Surrogate-model predictions

| Crystal | Method | Remark | Work of separation [J/m²] |
|---|---|---|---|
| Rh(111) on SrO(110) (rock salt structure) | ML-estimated r2SCAN+rVV10 | this method failed a lab check: a work of adhesion's change between two substrates | 1.5 |
| SnSb2Te4(0001) (R-3m) deposited on CaMoO4(001) (I41/a) | ML-estimated r2SCAN+rVV10 | - | 0.3 |
| P4/mmm MnPt(101) on P42/mnm MoO2(100) | ML-estimated r2SCAN+rVV10 | - | 1.6 |
| TiTc(110) (Pm-3m) deposited on SrNb4O6(001) (P4/mmm) | ML-estimated r2SCAN+rVV10 | - | 1.8 |
| LaPd3(111) (Pm-3m) deposited on Ti3AlN(111) (Pm-3m) | ML-estimated r2SCAN+rVV10 | - | 3.3 |
| Nb5Te4(110) (I4/m) deposited on TiSe2(0001) (P-3m1) | ML-estimated r2SCAN+rVV10 | - | 0.3 |
| Pt(111) (Fm-3m) deposited on RuSi(110) (P213) | ML-estimated r2SCAN+rVV10 | this method failed a lab check: work of separation | 4.1 |
| Cr(110) (Im-3m) deposited on Zr5Al3C(10-11) (P63/mcm) | ML-estimated r2SCAN+rVV10 | - | 3 |
| Zr(10-11) (P63/mmc) deposited on MgB9N(10-11) (R-3m) | ML-estimated r2SCAN+rVV10 | this method failed a lab check: work of separation | 4.5 |
| Fm-3m ScSe(100) on I4/mmm TiH2(101) | ML-estimated r2SCAN+rVV10 | - | 0.9 |
| RuO2(110) (P42/mnm) deposited on AgScO2(01-12) (R-3m) | ML-estimated r2SCAN+rVV10 | this method failed a lab check: work of separation | 1.8 |
| Lu(10-10) (P63/mmc) deposited on KH(100) (Fm-3m) | ML-estimated r2SCAN+rVV10 | this method failed a lab check: work of separation | 0.8 |
| Pnma Cr3C(010) on R-3m Sb(0001) | ML-estimated r2SCAN+rVV10 | - | 3 |
| Ti3AlN(100) (Pm-3m) deposited on TbMg(100) (Pm-3m) | ML-estimated r2SCAN+rVV10 | - | 2.5 |
| CuBS2(101) (I-42d) deposited on ScAlN2(010) (Pmc21) [wurtzite (10-10)] | ML-estimated r2SCAN+rVV10 | - | 1.9 |
| PdAs2(111) (Pa-3) deposited on Rh(100) (Fm-3m) | ML-estimated r2SCAN+rVV10 | - | 3.9 |
| I4/mmm Bi2O2Se(112) on P-1 CaGe2O5(100) | ML-estimated r2SCAN+rVV10 | - | 0.9 |
| Au(111) (Fm-3m) deposited on K3As(10-10) (P63/mmc) | ML-estimated r2SCAN+rVV10 | this method failed a lab check: work of separation | 0.8 |
| ZnSb(010) (Pbca) deposited on LaScO3(111) (Pnma) | ML-estimated r2SCAN+rVV10 | - | 0.7 |
| Ti3Se4(10-10) (P63/m) deposited on Ti2C(110) (Fd-3m) | ML-estimated r2SCAN+rVV10 | - | 2.4 |
| Ti2AlN(0001) (P63/mmc) deposited on CuAu(001) (P4/mmm) | ML-estimated r2SCAN+rVV10 | - | 4.4 |
| BaAg2(112) (Imma) deposited on YPt2(110) (Fd-3m) | ML-estimated r2SCAN+rVV10 | - | 2.3 |
| V(100) (Im-3m) deposited on ThO2(110) (Fm-3m) | ML-estimated r2SCAN+rVV10 | this method failed a lab check: work of separation | 1.7 |
| TiTe2(0001) (P-3m1) deposited on AgScO2(0001) (R-3m) | ML-estimated r2SCAN+rVV10 | this method failed a lab check: work of separation | 1 |
| Fm-3m K2S(111) on R-3m CaCN2(01-12) | ML-estimated r2SCAN+rVV10 | - | 0.3 |
| TaNi3(100) (Pmmn) deposited on Ta2N(0001) (P-31m) | ML-estimated r2SCAN+rVV10 | - | 5.4 |
| TiIr3(100) (Pm-3m) deposited on CaSnO3(10-14) (R-3) | ML-estimated r2SCAN+rVV10 | this method failed a lab check: work of separation | 2.7 |
| Li(111) (Im-3m) deposited on Mn2Au(110) (I4/mmm) | ML-estimated r2SCAN+rVV10 | - | 1.9 |
| P42/mnm CoGa3(001) on Pm-3m Pd3Sn(100) | ML-estimated r2SCAN+rVV10 | - | 3.9 |
| Fmmm Cs2P3(111) on P42/mnm MgF2(110) | ML-estimated r2SCAN+rVV10 | - | 0.4 |
| ScB2(10-11) (P6/mmm) deposited on AlSb(111)A (F-43m) | ML-estimated r2SCAN+rVV10 | this method failed a lab check: work of separation | 1.7 |
| Fe(110) (Im-3m) deposited on Ca3BN3(110) (P4/mmm) | ML-estimated r2SCAN+rVV10 | this method failed a lab check: work of separation | 1.9 |